Approximate values from a learned model for known or invented materials.

Formula; Symmetry; Functional; Average electron effective mass [m_0]
Si16SeS31; C2; ML-r2SCAN+rVV10; 1.3
triclinic CuV₁₃Mo₁₄O₇₇; P1; ML-r2SCAN+rVV10; 9
hexagonal NaCr₃Te₃; P6₃/m; ML-r2SCAN; 0.8
monoclinic Rb₂YBiS₄; P2/m; ML-r2SCAN+rVV10; 0.5
monoclinic CdAl₂Br₈; C2/m; ML-r2SCAN+rVV10; 0.5
trigonal CaZr₃CoO₈; P321; ML-r2SCAN; 10
C12Na10Cu3N36O2; P-1; ML-r2SCAN+rVV10; 15
cubic Ga₂Ge₂O₇; Fd3̄m; ML-r2SCAN; 0.24
DyHoV2O8; C2; ML-r2SCAN; 2.4
triclinic C₈H₆PrNO₈; P1̄; ML-r2SCAN+rVV10; 7
Mn(TeO3)2; P21/c; ML-r2SCAN+U; 2.1
orthorhombic LaInO₃; Pnma; ML-HSE06 with spin-orbit coupling where it matters, over all directions; 0.4
PbIBr2; C2/m; ML-r2SCAN+rVV10; 1.6
triclinic C₁₆H₂₀N₂OS; P1̄; ML-r2SCAN+rVV10; 6
monoclinic KNa₂GdBr₆; P2₁; ML-r2SCAN; 48
MgV2Cu4WO12; C2/m; ML-r2SCAN+U; 2.4